Estimated by a model fitted to DFT

Formula	Theory	Remark	Work of separation [J/m2]
tetragonal BaTe2(101)/tetragonal Ba2PbO4(110) junction	ML-predicted r2SCAN+rVV10	-	0.7
rutile RuO2(100)/tetragonal Ta2Ni(110) junction	ML-predicted r2SCAN+rVV10	-	5.5
cubic Cs2PbCl6(110)/cubic Lu2Ti2O7(110) junction	ML-predicted r2SCAN+rVV10	-	0.5
tetragonal CuInS2(110)/cubic AlAs(100) junction	ML-predicted r2SCAN+rVV10	-	1.2
β-W(111)/rhombohedral RbSmS2(0001) junction	ML-predicted r2SCAN+rVV10	this method failed a lab check: work of separation	0.5
tetragonal Ba2CaWO6(101)/hexagonal MoTe2(0001) junction	ML-predicted r2SCAN+rVV10	-	0.4
cubic RuAl(111)/L12 ScRh3(111) junction	ML-predicted r2SCAN+rVV10	-	4.1
hexagonal Nb3S4(10-10)/tetragonal V3B2(110) junction	ML-predicted r2SCAN+rVV10	-	3.2
P-3m1 Tm2O2S(0001) on P63/m Si3N4(0001)	ML-predicted r2SCAN+rVV10	-	3.5
rhombohedral BiAlO3(11-20)/wolframite InNbO4(110) junction	ML-predicted r2SCAN+rVV10	-	2
cubic BP(110)/orthorhombic RuSb2(010) junction	ML-predicted r2SCAN+rVV10	-	1.5
hcp Lu(0001)/C15 YPt2(111) junction	ML-predicted r2SCAN+rVV10	-	4.2
orthorhombic CaTi2O4(001)/orthorhombic Ba2ZnSb2(011) junction	ML-predicted r2SCAN+rVV10	this method failed a lab check: work of separation	0.9
fluorite CaF2(111)/rhombohedral CdCl2(0001) junction	ML-predicted r2SCAN+rVV10	-	0.3
antifluorite Mg2Si(110)/rhombohedral RbLaO2(10-14) junction	ML-predicted r2SCAN+rVV10	-	0.8
Hf(0001) deposited on ZrO2-terminated BaZrO3(001)	ML-predicted r2SCAN+rVV10	this method failed a lab check: a work of adhesion's change between two substrates	1.8